Predictions of a model fitted to DFT for real and hypothetical materials (not simulated directly).

We ran ML-r2SCAN on Al2BNV4 (P-3m1, #164) and found that its predicted Eg is 0.00 eV.

We ran ML-r2SCAN on IrSi on top of BAs (001) and found that its interfacial energy σ is 1.25 J m⁻².